{"formula": "R-3m RbTmS2(0001) on Fm-3m PbS(110)", "xc": "ML-r2SCAN+rVV10", "remark": "this method failed a lab check", "work of separation [J/m2]": 0.3}
{"formula": "film of NiSi(111) on AgAlTe2(110)", "xc": "ML-r2SCAN+rVV10", "remark": "this method failed a lab check", "work of separation [J/m2]": 1.4}
{"formula": "Fm-3m LiF(100) on Cmc21 WP2(111)", "xc": "ML-r2SCAN+rVV10", "remark": "this method failed a lab check", "work of separation [J/m2]": 0.4}
{"formula": "film of In(101) on ZnIn2Te4(100)", "xc": "ML-r2SCAN+rVV10", "remark": "this method failed a lab check", "work of separation [J/m2]": 0.5}
{"formula": "film of RuO2(100) on MgAl2Se4(0001)", "xc": "ML-r2SCAN+rVV10", "remark": "this method failed a lab check", "work of separation [J/m2]": 0.3}
{"formula": "P21/c Pd7Se2(10-1) on Pm-3m BaSnO3(110), fit 2", "xc": "ML-r2SCAN+rVV10", "remark": "this method failed a lab check", "work of separation [J/m2]": 1.3}
{"formula": "Fm-3m Mg2Sn(111) on Pm-3m SrTiO3(100)", "xc": "ML-r2SCAN+rVV10", "remark": "this method failed a lab check", "work of separation [J/m2]": 1.3}
{"formula": "film of CdTe(110) on CaO(100)", "xc": "ML-r2SCAN+rVV10", "remark": "this method failed a lab check", "work of separation [J/m2]": 0.3}
{"formula": "film of GaF3(01-12) on MnTiO3(0001)", "xc": "ML-r2SCAN+rVV10", "remark": "this method failed a lab check", "work of separation [J/m2]": 0.6}
{"formula": "film of CuGaS2(110) on Ni3Si(111)", "xc": "ML-r2SCAN+rVV10", "remark": "this method failed a lab check", "work of separation [J/m2]": 1.9}
{"formula": "P42/mnm TaO2(100) on R-3m CdCl2(0001)", "xc": "ML-r2SCAN+rVV10", "remark": "this method failed a lab check", "work of separation [J/m2]": 0.2}
{"formula": "film of Mo5Si3(100) on ZrSi(010)", "xc": "ML-r2SCAN+rVV10", "remark": "this method failed a lab check", "work of separation [J/m2]": 3.5}